Machine-learning estimates, not calculations

Pm-3m VRh3(100) on Pmmn RuB2(001) was studied in estimated r²SCAN+rVV10, where its work of separation equals 4.8 J/m².
Bi(0001) on Ni2B(112) (CuAl2 structure) was studied in estimated r²SCAN+rVV10 (remark: this method has passed no lab check, and failed one on pairs that react), where its work of separation equals 1.9 J/m².
P21/m Ir4Si5(100)/I4/mmm Pt2Si(112) was studied in estimated r²SCAN+rVV10, where its work of separation equals 2.6 J/m².
Within estimated r²SCAN+rVV10, I41/amd YSi2(001)/P21/m PbTi3O7(001) (remark: this method failed a lab check: work of separation) is found to have a work of separation of 0.9 J/m².